PdGePtB in Amm2, orthorhombic was studied in ML-r2SCAN, where its CIELAB lightness L* equals 76.
Within ML-r2SCAN, Y3Zn2Si7 in Cmmm, orthorhombic is found to have a CIELAB lightness L* of 82.
Ir3Pt19Cu2Si12 in P-42m was studied in ML-r2SCAN, where its CIELAB lightness L* equals 77.
Within ML-r2SCAN, BaMn9Cu6As7 in P-42m, tetragonal is found to have a CIELAB lightness L* of 72.
Within ML-r2SCAN, Mg9Sn2Bi8 in P-3m1, trigonal is found to have a CIELAB lightness L* of 78.
SnHf2Co2 in P31m was studied in ML-r2SCAN, where its CIELAB lightness L* equals 77.
Fe4GaAuC2 in P-6m2, hexagonal was studied in ML-r2SCAN, where its CIELAB lightness L* equals 78.
Within ML-r2SCAN, Ca5Pd4Pt in P4/mmm, tetragonal is found to have a CIELAB lightness L* of 86.
Zr7Ge4Ir6Rh2 in P4/mmm, tetragonal was studied in ML-r2SCAN, where its CIELAB lightness L* equals 76.
Within ML-r2SCAN, Sr10Mg2In8GeAu2 in Cmc21 is found to have a CIELAB lightness L* of 79.
Within ML-r2SCAN, CuSi in R-3m, rhombohedral is found to have a CIELAB lightness L* of 84.
Ca2Pt4ZnSb3 in P-4m2, tetragonal was studied in ML-r2SCAN, where its CIELAB lightness L* equals 76.